Estimates for ideal, clean interfaces

the cubic PrHg(111)/rhombohedral LaAlO3(0001) interface was studied in ML-estimated r2SCAN+rVV10 (remark: this method failed a lab check: work of separation), where its work of separation equals 1.45 J/m². Within ML-estimated r2SCAN+rVV10, P4/mmm NbRu(110) on P4/mmm FePt(101) is found to have a work of separation of 4.48 J/m². Within ML-estimated r2SCAN+rVV10, P4/mmm CuAu(001) on Fm-3m BaO(100) (remark: this method failed a lab check: work of separation) is found to have a work of separation of 1.28 J/m². the hexagonal Ti(0001)/cubic GaN(110) interface was studied in ML-estimated r2SCAN+rVV10 (remark: this method failed a lab check: work of separation), where its work of separation equals 4.03 J/m². the hexagonal YGa2(0001)/rhombohedral MoS2(0001) interface was studied in ML-estimated r2SCAN+rVV10 (remark: this method failed a lab check: work of separation), where its work of separation equals 1.7 J/m². Within ML-estimated r2SCAN+rVV10, the orthorhombic PtGe2(010)/tetragonal Hf2Si(101) interface is found to have a work of separation of 2.93 J/m². the cubic LaSn3(100)/hexagonal Ti3Al(10-10) interface was studied in ML-estimated r2SCAN+rVV10, where its work of separation equals 2.7 J/m². Fm-3m Pt(100) on R-3m Ba2PCl(01-12) was studied in ML-estimated r2SCAN+rVV10 (remark: this method failed a lab check: work of separation), where its work of separation equals 1.01 J/m².